Ac2InTe (R-3m), (01-12) surface
functional: ML-r²SCAN+rVV10
work function: 3.18 eV

Nb6VY (110) (Pm-3, cubic)
functional: ML-r2SCAN
work function: 3.53 eV